Estimated by a model fitted to DFT

P-3m1 Ta2C(0001) on Pm-3m HfRu(111); ML-estimated r2SCAN+rVV10; work of separation 5.11 J m-2
TiTe2(0001) (P-3m1)/SbI3(0001) (R-3) interface; ML-estimated r2SCAN+rVV10 (remark: this method failed a lab check: work of separation); work of separation 0.21 J m-2
KMgF3(110) (Pm-3m)/BaO(100) (Fm-3m) interface; ML-estimated r2SCAN+rVV10; work of separation 0.4 J m-2
Cmcm TaB(001) on I4/mmm ZrH2(101); ML-estimated r2SCAN+rVV10; work of separation 3.34 J m-2
R-3m PtCoO2(0001) on I4/mmm WSi2(101); ML-estimated r2SCAN+rVV10; work of separation 5.82 J m-2
AlAs(110) (F-43m)/AgAlO2(10-10) (P6_3/mmc) interface; ML-estimated r2SCAN+rVV10; work of separation 1.07 J m-2
I4/mcm Ta5Si3(110) on Pm-3m SrHg(110); ML-estimated r2SCAN+rVV10; work of separation 2.13 J m-2
Pd2B(110) (Pnnm)/SnO2(110) (P4_2/mnm) interface; ML-estimated r2SCAN+rVV10 (remark: this method failed a lab check: work of separation); work of separation 1.44 J m-2
Zr(0001) (P6_3/mmc)/Nb5Ge3(101) (I4/mcm) interface; ML-estimated r2SCAN+rVV10; work of separation 3.81 J m-2
Cr(110)/Si-terminated W5Si3(110) stack; ML-estimated r2SCAN+rVV10 (remark: this method has passed no lab check, and failed one on pairs that react); work of separation 3.62 J m-2
Tl(0001)/Ti-terminated Ti2GaC(0001) stack; ML-estimated r2SCAN+rVV10 (remark: this method has passed no lab check, and failed one on pairs that react); work of separation 2.4 J m-2
Pmmn Ag3Sn(001) on Pm-3m VTc(110); ML-estimated r2SCAN+rVV10; work of separation 3.02 J m-2
MoP2(111) (Cmc2_1)/Pd(110) (Fm-3m) interface; ML-estimated r2SCAN+rVV10; work of separation 3.72 J m-2
RuB2(110) (Pmmn)/GaGeTe(0001) (R-3m) interface; ML-estimated r2SCAN+rVV10 (remark: this method failed a lab check: work of separation); work of separation 0.5 J m-2
ThRh3(111) (Pm-3m)/SrMg2Bi2(0001) (P-3m1) interface; ML-estimated r2SCAN+rVV10 (remark: this method failed a lab check: work of separation); work of separation 1.94 J m-2
Mo2B(101) (I4/mcm)/SrGa4(103) (I4/mmm) interface; ML-estimated r2SCAN+rVV10; work of separation 3.01 J m-2
Fm-3m Pb(110) on Pna21 MgSiN2(010); ML-estimated r2SCAN+rVV10 (remark: this method failed a lab check: work of separation); work of separation 0.78 J m-2
SrHfO3(001) (Pnma)/PtAs2(110) (Pa-3) interface; ML-estimated r2SCAN+rVV10; work of separation 1.29 J m-2
PrMg2(111) (Fd-3m)/Ti2C(111) (Fd-3m) interface; ML-estimated r2SCAN+rVV10; work of separation 2.95 J m-2
Pt2Si(112) (I4/mmm)/LaVO4(010) (P2_1/c) interface; ML-estimated r2SCAN+rVV10 (remark: this method failed a lab check: work of separation); work of separation 0.79 J m-2
Ti3SiC2(0001) (P6_3/mmc)/Zr5Al3C(10-10) (P6_3/mcm) interface; ML-estimated r2SCAN+rVV10; work of separation 3.5 J m-2
CaTe(100) (Fm-3m)/KMgF3(100) (Pm-3m) interface; ML-estimated r2SCAN+rVV10; work of separation 0.42 J m-2
Ag(111)/Li3PO4(110) stack; ML-estimated r2SCAN+rVV10 (remark: this method failed a lab check: a work of adhesion's change between two substrates); work of separation 0.52 J m-2
FePt(001) (P4/mmm)/Ta2Ni(211) (I4/mcm) interface; ML-estimated r2SCAN+rVV10; work of separation 6.09 J m-2